formula & functional & remark & work of separation [J/m²] \\
\hline
Cmcm TiSi2(010) on Fm-3m KF(100) & ML-r2SCAN+rVV10 & this method failed a lab check & 0.54 \\
Ti$_5$Se$_4$ (100)/ruthenium diphosphide (101) interface, coincidence cell 2 & ML-r2SCAN+rVV10 & this method failed a lab check & 1.42 \\
calcium dialuminate (110)/rubidium hydride (100) interface & ML-r2SCAN+rVV10 & this method failed a lab check & 1.32 \\
gold (100)/germanium monosulfide (100) interface & ML-r2SCAN+rVV10 & this method failed a lab check & 0.92 \\
tantalum hemicarbide (0001)/Cu$_2$HgSiS$_4$ (010) interface & ML-r2SCAN+rVV10 & this method failed a lab check & 2.86 \\
R3m BaTiO3(11-20) on P63/mmc WSe2(0001) & ML-r2SCAN+rVV10 & this method failed a lab check & 0.32 \\
strontium orthovanadate (01-15)/tungsten diselenide (0001) interface, coincidence cell 2 & ML-r2SCAN+rVV10 & this method failed a lab check & 0.35 \\
ThRh$_3$ (100)/SrMg$_2$N$_2$ (0001) interface & ML-r2SCAN+rVV10 & this method failed a lab check & 2.24 \\
zirconium monogermanide (001)/lanthanum oxybromide (001) interface & ML-r2SCAN+rVV10 & this method failed a lab check & 0.40 \\
Cmcm TiSi2(021) on P63/mmc WSe2(0001), fit 2 & ML-r2SCAN+rVV10 & this method failed a lab check & 0.32 \\
I-42d AgGaS2(101) on Pca21 PtGeSe(010) & ML-r2SCAN+rVV10 & this method failed a lab check & 0.63 \\
potassium nitrate (11-20)/Sr$_3$P$_4$ (110) interface & ML-r2SCAN+rVV10 & this method failed a lab check & 0.51 \\